* (001) monoclinic AgZnGaS$_{3}$ surface (Cm), from the bulk band edges: ML-r²SCAN ionization energy 5.36 eV
* Ba9Ra6Np5Sc10O45 (Pm), (10-1) surface, from the bulk band edges: ML-r²SCAN ionization energy 4.14 eV
* Zn3SeO6 (R-3), (01-12) surface, from the bulk band edges: ML-HSE ionization energy 7.71 eV
* (010) monoclinic ZnP$_{2}$Te$_{4}$ surface (Pc), from the bulk band edges: ML-r2SCAN+rVV10 ionization energy 5.10 eV
* (011) α-manganese(II) sulfate surface, from the bulk band edges: ML-HSE ionization energy 8.30 eV
* (11-23) Ni3TeO6-type Mn$_{2}$FeWO$_{6}$ surface, from the bulk band edges: ML-r²SCAN ionization energy 4.96 eV
* YCoSeO6 (P-31c), (10-13) surface, from the bulk band edges: ML-HSE ionization energy 8.15 eV
* (112) orthorhombic ZnTaNbO$_{6}$ surface (Pmm2), from the bulk band edges: ML-r²SCAN ionization energy 7.63 eV
* (010) triclinic Fe$_{6}$OF$_{11}$ surface (P1), from the bulk band edges: ML-HSE ionization energy 5.71 eV
* Th3SiS8 (I-42m), (102) surface, from the bulk band edges: ML-r2SCAN+rVV10 ionization energy 6.26 eV
* (010) orthorhombic Cs$_{3}$Cu$_{2}$Cl$_{7}$ surface (Ccce), from the bulk band edges: ML-r2SCAN+rVV10 ionization energy 4.95 eV
* (010) orthorhombic Dy$_{2}$Hf$_{2}$O$_{7}$ surface (Cmc2$_{1}$), from the bulk band edges: ML-r²SCAN (remark: 4f levels left out) ionization energy 7.19 eV
* (010) monoclinic C$_{9}$H$_{10}$ClNO$_{3}$ surface (Cc), from the bulk band edges: ML-r²SCAN ionization energy 5.74 eV
* (601) monoclinic MgAl$_{6}$O$_{10}$ surface (Cm), from the bulk band edges: ML-r²SCAN ionization energy 7.11 eV
* (001) triclinic rubidium niobate surface (P-1), from the bulk band edges: ML-HSE ionization energy 5.06 eV
* (010) monoclinic Cs$_{3}$LaF$_{7}$ surface (Cm), from the bulk band edges: ML-HSE ionization energy 7.52 eV